Q: What does ML-HSE06 + SOC give for InAs/In0.3125Al0.6875As0.875P0.125 grown on InP(001) (remark: this method failed a lab check)?
A: The valence-band offset (InAs minus In0.3125Al0.6875As0.875P0.125) is 0.45 eV.

Task: estimate the ML-r2SCAN result for NiCaAsH (111) (P4/nmm, tetragonal).
Answer: work function φ 3.74 eV